Rough figures, taken from calculations and perturbed at random

compound	symmetry	case	functional	remark	result
GaN	-	C<sub>N</sub>-Li<sub>i</sub> pair	approximate HSE06	-	(0/+) thermodynamic transition level above the valence band edge 0.49 eV
monoclinic HfO2	P21/c	Ti on Hf's site next to a vacancy of Hf	approximate HSE06	the host may rearrange around Ti_Hf–v_Hf(0); the host may rearrange around Ti_Hf–v_Hf(-1); Ti_Hf–v_Hf can rearrange into a lower defect	acceptor ionization energy (−/0) 2.24 eV
theta-Al<sub>2</sub>O<sub>3</sub>	-	Mg<sub>Al</sub>-N<sub>O</sub> pair	approximate HSE06	Mg_Al–N_O(+3) has rearranged away from the named sites; the host may rearrange around Mg_Al–N_O(+3)	(2+/3+) thermodynamic transition level above the valence band edge 0.39 eV
monoclinic ZrO2	P21/c	Al on Zr's site next to N on O's site	approximate HSE06	Al_Zr–N_O(+4) has rearranged away from the named sites	(3+/4+) thermodynamic transition level above the valence band edge 0.8 eV
4H-SiC	-	B<sub>Si</sub>-F<sub>i</sub> pair	approximate HSE06	B_Si–F_i can rearrange into a lower defect	E<sub>bind</sub> for neutral defects (energy cost of separating the pair) 3.42 eV
HfZrO<sub>4</sub>	Pc	Ga<sub>Hf</sub>-Ga<sub>Hf</sub> pair, long-range-ordered alloy	approximate HSE06	the host may rearrange around Ga_Hf–Ga_Hf(+1); a lower state of Ga_Hf–Ga_Hf(+1) may be missing; the host may rearrange around Ga_Hf(+1)	E<sub>bind</sub> for (Ga<sub>Hf</sub>-Ga<sub>Hf</sub>)[+] formed from Ga<sub>Hf</sub>[0] + Ga<sub>Hf</sub>[+] (energy cost of separating the pair) 1.69 eV
cubic diamond (C)	-	As<sub>C</sub>-S<sub>C</sub> pair	approximate HSE06	As_C–S_C(-1) has rearranged away from the named sites; the host may rearrange around As_C–S_C(-1)	E<sub>bind</sub> for (As<sub>C</sub>-S<sub>C</sub>)[−] formed from As<sub>C</sub>[0] + S<sub>C</sub>[−] (energy cost of separating the pair) 4.76 eV